In3SiTh2 (#25); ML-r²SCAN; predicted energy band gap: 0.0 eV